# Predictions of a model fitted to DFT for materials that may not exist

ML-r²SCAN gives Y<sub>4</sub>GeSe<sub>3</sub> in I4/mmm an electrical resistivity at 300 K of 23.0 μΩ cm.
ML-GGA-PBEsol gives Ta5P4 in P41212 a shear modulus μ of 96 GPa.
ML-r²SCAN predicts that Y15Sc5P4C12 in Cmmm has a shear modulus μ of 68 GPa.
ML-r²SCAN gives the (110) surface of V6Fe2GeMo3Se18O4 in P42/mnm a surface energy per unit area of 0.41 J/m².
ML-r2SCAN+rVV10 with HSE06 band edges predicts that tetragonal AgInSe<sub>2</sub>(110) on a rhombohedral NaScO<sub>2</sub>(10-14) substrate has a valence band step from NaScO<sub>2</sub> to AgInSe<sub>2</sub> of 1.56 eV.
ML-r2SCAN+U predicts that Sr<sub>2</sub>GdMoO<sub>6</sub> in P2<sub>1</sub>/c has an incompressibility of 142 GPa.
ML-r2SCAN+rVV10 predicts that Cs<sub>3</sub>KMg<sub>2</sub>Cl<sub>8</sub> in P-3m1 has a formation energy of -2.28 eV/atom.
ML-r2SCAN+rVV10 gives AsP in R-3m (remark: without LO-TO splitting) a highest phonon wavenumber at q = 0 (without LO–TO splitting) of 393 cm^-1.
an ML model of a dielectric-dependent hybrid with spin–orbit coupling predicts that the β-(In<sub>x</sub>Ga<sub>1−x</sub>)<sub>2</sub>O<sub>3</sub> (x = 0.25)/β-Al<sub>1.25</sub>In<sub>0.25</sub>Ga<sub>0.5</sub>O<sub>3</sub> heterojunction, (001) orientation, at the in-plane lattice constant of β-Al<sub>0.25</sub>In<sub>0.25</sub>Ga<sub>1.5</sub>O<sub>3</sub> (remark: this method failed a lab check) has a valence band step from β-Al<sub>1.25</sub>In<sub>0.25</sub>Ga<sub>0.5</sub>O<sub>3</sub> to β-In<sub>0.5</sub>Ga<sub>1.5</sub>O<sub>3</sub> of 0.31 eV.
ML-MS2 gives BaMg3Sr2 in C2/m an estimated band gap of 0.00 eV.
an ML model of a learned potential predicts that amorphous Y<sub>0.71</sub>Si<sub>0.29</sub>O<sub>x</sub>N<sub>y</sub> (N/(N+O) = 0.33) has a specific mass of 4.63 g/cm^3.
ML-HSE06 gives In<sub>3</sub>GeCl<sub>3</sub>F<sub>10</sub> in Fdd2 an estimated band gap of 4.12 eV.
ML-r2SCAN+rVV10 with HSE06 band edges gives hexagonal InGaO<sub>3</sub>(11-20) on an orthorhombic InGaN<sub>2</sub>(100) [wurtzite (11-20)] substrate a valence band step from InGaN<sub>2</sub> to InGaO<sub>3</sub> of -1.69 eV.
ML-r2SCAN+U gives Sr2YCu2CrO7 in Ima2 an average electron effective mass of 1.12 m0.
ML-r2SCAN+rVV10 gives amorphous Si–H (89 at.% Si and 11 at.% H, mass density 2.535 g cm⁻³) (remark: a learned potential made the glass) a formation energy of 0.28 eV/atom.
ML-r²SCAN gives amorphous As40Ba31S29 (remark: a learned potential made the glass) a zero-frequency dielectric constant of 16.0.
ML-r²SCAN gives Cs<sub>3</sub>NaRe<sub>2</sub>N<sub>6</sub> in C2/m an ion-clamped dielectric constant (r²SCAN) of 4.29.
ML-r²SCAN predicts that the Cu<sub>8</sub>Zn<sub>4</sub>Ge<sub>4</sub>NTe<sub>15</sub> (20-1) surface in Cm has a surface energy per unit area of 0.36 J/m².
ML-r²SCAN predicts that Nd<sub>8</sub>Zn<sub>3</sub>MoS<sub>6</sub>O<sub>13</sub> in C2/c has a formation energy of -2.76 eV/atom.
ML-r²SCAN gives ScFe<sub>4</sub> in I4/mmm a shear modulus μ of 48.7 GPa.
ML-r2SCAN+rVV10 gives amorphous Si<sub>0.64</sub>Al<sub>0.36</sub>O<sub>x</sub>N<sub>y</sub> (N/(N+O) = 0.35) (remark: a learned potential made the glass) a gravimetric density of 2.83 g/cm^3.
ML-HSE06 with spin–orbit coupling predicts that the InAs<sub>1−x</sub>Sb<sub>x</sub> (x = 0.125)/InSb heterojunction, (001) orientation, at the in-plane lattice constant of InP (remark: this method failed a lab check) has a valence band step from InSb to InAs<sub>0.875</sub>Sb<sub>0.125</sub> of -0.82 eV.
ML-r2SCAN+rVV10 predicts that ordered ZnSe<sub>0.5</sub>Te<sub>0.5</sub> in P-42c has a shear modulus μ of 26.9 GPa.
ML-r²SCAN predicts that a dilute Si solute in W in P6/mmm has a solution energy relative to the elemental solute of 0.41 eV.